All results below come from a machine-learned surrogate that estimates what the named method would give; none is a calculation or measurement. Some random noise has been added.

ML-predicted r2SCAN | Sn at a site normally held by Si located at the Si(001)/Ti2Ga3 boundary (remark: an idealized interface) | interface segregation energy (lowest-energy interface site minus semiconductor bulk site) | -0.25 eV
Going by ML-predicted HSE06, the binding energy (drop in energy from two distant neutral defects to one neutral pair) for SiGe, ordered as zinc blende (the real alloy is random) containing a single O interstitial and one Au atom in an interstitial position as nearest neighbours should be 0.5 eV.
This section concerns the 1NN complex of Se on the Ge sublattice with one Fe atom in place of a host Ge atom in SiGe, ordered as zinc blende (the real alloy is random) (remark: all defects neutral), whose defect-defect binding energy in ML-predicted HSE06 is about 1.9 eV.
Estimated pair binding strength (energy by which the neutral pair lies below its separate neutral constituents) for the nearest-neighbour pair of the S-on-N substitution and Zn on the Al sublattice in AlN (ML-predicted HSE06): about 4.99 eV.
The association energy (energy released on pairing, with all species neutral) that ML-predicted HSE06 assigns to the 1NN complex of the Y_B substitutional defect with a vacancy on the B sublattice in BAs is about 3.4 eV.
